# A fitted model's guesses for possibly hypothetical materials (not calculations)

[ML-r2SCAN+rVV10 shifted to the HSE06 gap] Rb2Au2SeS (Amm2): refractive index at 589 nm = 2.31
[ML-DFT (r2SCAN)] Al3GaNi4 (R-3m): reflectivity (550 nm) = 35.2 %
[ML-DFT (r2SCAN)] Ba5Ca2O15Tl3 (I4/m): density of states at the Fermi level = 0.445 per eV per atom
[ML-r2SCAN+rVV10] Ge2O4Rb4SSe11 (C2/m): cohesive energy including spin-orbit coupling = 3.43 eV atom⁻¹
[ML-r2SCAN+rVV10] BeHg2Se3 (F23): Debye temp. = 190 K
[ML-DFT (r2SCAN)] AcAl9Fe2 (Ama2): mean atomic volume = 17.2 Å3/atom
[ML-DFT (r2SCAN)] Fe5MgSc2Zn2 (P4/mbm): product of bulk resistivity and mean free path (ρ0λ) along the optimal axis = 12.1 ×10⁻¹⁶ Ω m²
[ML-r2SCAN+rVV10 with HSE06 band edges] OSe (P6_3/mmc), H interstitial, in the growth limit that most favours this defect (remark: further charges may be stable): E_f(q = +1, EF = E_VBM) = 0.35 eV